Estimates from a network trained on simulations (not first-principles results):

ScPd<sub>3</sub> on top of GaN(10-10)
functional: ML-r²SCAN with HSE06 band edges
remark: this method failed a lab check
electron barrier: 0.88 eV

Ti<sub>3</sub>Pt<sub>5</sub> on top of α-Ga<sub>2</sub>O<sub>3</sub>(11-20)
functional: ML-r²SCAN with HSE06 band edges
remark: this method failed a lab check
electron barrier: 0.70 eV

Ti3Ga on 4H-SiC(0001)
functional: ML-r²SCAN with HSE06 band edges
remark: this method failed a lab check
electron barrier: 0.96 eV

Pt<sub>5</sub>Ga<sub>3</sub> on top of InGaAs<sub>2</sub>(001)
functional: ML-r²SCAN with HSE06 band edges
remark: this method failed a lab check
electron barrier: 0.03 eV

NiGe on top of AlN(0001)
functional: ML-r²SCAN with HSE06 band edges
remark: this method failed a lab check
electron barrier: 2.59 eV

IrGe on top of AlGaN<sub>2</sub>(0001)
functional: ML-r²SCAN with HSE06 band edges
remark: this method failed a lab check
electron barrier: 2.02 eV

WB on top of diamond(111)
functional: ML-r²SCAN with HSE06 band edges
remark: this method failed a lab check
electron barrier: 4.54 eV

ZrRu on GaN(10-10)
functional: ML-r²SCAN with HSE06 band edges
remark: this method failed a lab check
electron barrier: 0.64 eV

Zr<sub>5</sub>Si<sub>3</sub> on top of 3C-SiC(001)
functional: ML-r²SCAN with HSE06 band edges
remark: this method failed a lab check
electron barrier: 0.42 eV

MgIr2 on InP(110)
functional: ML-r²SCAN with HSE06 band edges
remark: this method failed a lab check
electron barrier: 0.24 eV

ReO<sub>3</sub> on top of 4H-SiC(0001)
functional: ML-r²SCAN with HSE06 band edges
remark: this method failed a lab check
electron barrier: 1.24 eV

LaGa<sub>2</sub> on top of c-BN(001)
functional: ML-r²SCAN with HSE06 band edges
remark: this method failed a lab check
electron barrier: 3.28 eV